These calculated values have been blurred a little, so none is exact.

Approximate r²SCAN predicts the free energy of segregation to grain boundaries for palladium containing dissolved boron at 450 kelvin to be about -0.3 eV.
Density functional theory with approximate r²SCAN puts the segregation energy at the deepest site for gold containing dissolved tantalum at 700 kelvin at -0.34 eV.
According to approximate PBE0, the transition level above valence band (-3/-4) for a complex of La replacing Hf and Ta replacing Hf (La_Hf–Ta_Hf) in ZrHfO₄ (Pc, ordered mixed crystal) (remark: some electrons of La_Hf–Ta_Hf(-3) may be the host's own; some electrons of La_Hf–Ta_Hf(-4) may be the host's own) equals about 5.43 eV.
Within approximate HSE, the binding energy (positive if they attract) (between neutral defects) for a complex of In replacing Ga and an interstitial Li atom (In_Ga–Liᵢ) in ZB GaAs comes to 0.42 eV.
